Within ML-DFT (r2SCAN), Ti₇Mn₃Al₁₅Ga₉ [P2₁/m] is found to have a formation energy with spin-orbit coupling of -0.35 eV/atom.